Surrogate-model predictions

Calculations on cubic CaTe(100) grown on cubic MgTe2(100) with ML-predicted r2SCAN+rVV10 yield a work of interfacial separation of 0.31 J/m².

With ML-predicted r2SCAN+rVV10, we obtain for cubic SrMg(100) grown on tetragonal TmOI(001) (remark: this method failed a lab check: work of separation) a work of interfacial separation of 0.77 J/m².